Estimated by a model fitted to DFT

1. wurtzite GaN in P63mc, interstitial Ga next to interstitial Li: ML-DFT-HSE06 binding energy (positive if they attract) (Ga_i(+1) + Li_i(+1) + 2 e⁻ → Ga_i–Li_i(0)) 0.39 eV
2. C in Fd-3m, cubic, Ca–Ga defect pair (Ca_C–Ga_C): ML-estimated DFT-HSE06 binding energy (positive if they attract) (Ca_C(0) + Ga_C(-1) → Ca_C–Ga_C(-1)) 3.63 eV
3. 2H-WSe2, I–H defect pair (I_Se–H_i): ML-DFT-HSE06 (remark: shallow levels aren't counted) transition level above valence band (+2/+1) 0.84 eV
4. rutile TiO2 in P42/mnm, B on Ti's site next to interstitial Li: ML-predicted DFT-HSE06 (remark: shallow levels aren't counted) transition level above valence band (+1/0) 0.55 eV
5. InGaZnO4 in P2/m, monoclinic, Mn–N defect pair (Mn_Zn–N_i), ordered mixed crystal: estimated DFT-HSE06 binding energy (positive if they attract) (Fermi level at the valence band's top) -1.32 eV
6. α-quartz SiO2 in P3_221, trigonal, vacancy–C defect pair (V_O–C_i): surrogate DFT-HSE06 binding energy (positive if they attract) (v_O(0) + C_i(0) → v_O–C_i(0)) 2.25 eV
7. ordered Hf0.5Zr0.5O2 in Pc, monoclinic, C–Se defect pair (C_Hf–Se_O), ordered mixed crystal: ML-DFT-HSE06 binding energy (positive if they attract) (Fermi level at the conduction band's bottom) 2.04 eV
8. monoclinic HfO2 in P2_1/c, monoclinic, Al–Lu defect pair (Al_Hf–Lu_Hf): surrogate DFT-HSE06 (remark: shallow levels aren't counted) transition level above valence band (0/-2) 1.43 eV
9. 4H-SiC in P63mc, O on C's site next to Sc on Si's site: ML-DFT-HSE06 (remark: shallow levels aren't counted) transition level above valence band (0/-1) 2.76 eV
10. cubic Y2O3, Ca–Cl defect pair (Ca_Y–Cl_O): ML-predicted DFT-HSE06 (remark: shallow levels aren't counted) transition level below conduction band (+1/0) 5.03 eV
11. zincblende ZnSe, N–Ni defect pair (N_Se–Ni_i): ML-estimated DFT-HSE06 binding energy (positive if they attract) (N_Se(-1) + Ni_i(+1) → N_Se–Ni_i(0)) 0.86 eV
12. monoclinic ZrO2, Re–O defect pair (Re_Zr–O_i): ML-DFT-HSE06 binding energy (positive if they attract) (Re_Zr(-2) + O_i(-2) → Re_Zr–O_i(-4)) -0.56 eV
13. zincblende Si0.5Ge0.5 in F-43m, cubic, Bi–N defect pair (Bi_Si–N_Si), ordered mixed crystal: estimated DFT-HSE06 binding energy (positive if they attract) (Bi_Si(+1) + N_Si(+1) → Bi_Si–N_Si(+2)) 0.05 eV
14. rutile GeO2, vacancy-mediated S diffusion on the O sublattice, q=0: ML-DFT-r2SCAN migration barrier 3.66 eV
15. CuAu-I ordered In0.5Ga0.5As, Cd–Mn defect pair (Cd_In–Mn_In), ordered mixed crystal: ML-predicted DFT-HSE06 (remark: shallow levels aren't counted) transition level above valence band (0/-1) 0.04 eV
16. diamond-cubic Si, Au_i diffusion, q=-1: ML-estimated DFT-r2SCAN migration barrier 0.59 eV